Rough figures, taken from calculations and perturbed at random

Q: What does approximate HSE06 give for a complex of a single O vacancy and the Hf vacancy at nearest-neighbour separation in polar orthorhombic HfO2 (remark: the host may rearrange around v_Hf–v_O(0); v_Hf can rearrange into a lower defect)?
A: The binding energy of the complex formed via v_Hf(-2) + v_O(+2) → v_Hf–v_O(0) is 1.87 eV.